## Ba3V2Zn15Pd4 intermetallic in No. 71, (103) surface
ML-r²SCAN results
E_surf: 0.93 J/m²

## PbZnTeO6 in No. 150, (03-32) surface, from the bulk band edges
ML-r²SCAN results
ionization energy: 7.77 eV

## Ba3NpAs3O13 in No. 166
ML-r²SCAN results
hole mass: 18.5 mₑ

## ordered ZrGa0.5Al2.5 in No. 55
ML-r²SCAN results
unscreened plasma frequency: 6.03 eV

## sodium nitride NaN in No. 19
ML-r2SCAN+rVV10 results
remark: without LO-TO splitting
highest Γ-point phonon frequency: 1395 cm^-1

## Rb4Sr3Tl2InSb3Cl24 in R-3
ML-HSE06 results
predicted E_gap: 3.41 eV

## Zr7Ni8AlAs8 in Pm
ML-r²SCAN results
unscreened plasma frequency: 1.73 eV

## amorphous Si69Al25Y6 oxynitride with 12% N
ML-r²SCAN results
remark: a learned potential made the glass
predicted energy gap including band tails: 3.98 eV

## amorphous Sb36As12Ge7Se45
ML-HSE06 results
remark: a learned potential made the glass
predicted bandgap without tail states: 1.67 eV

## calcium gold sulfide CaAu2S2 in No. 164, Au-site vacancy (V_Au)
ML-HSE06 results
remark: further charges may be stable
(−1/0) thermodynamic transition level above the valence band edge: 0.03 eV

## BaPd6Hf4 intermetallic in No. 51, neutral Hf-site vacancy (V_Hf), Hf-rich conditions
ML-r²SCAN results
ΔEf: 2.35 eV

## SmTaO4 in P2/c, (001) surface, from the bulk band edges
ML-r²SCAN results
remark: 4f levels left out
ionization energy: 7.66 eV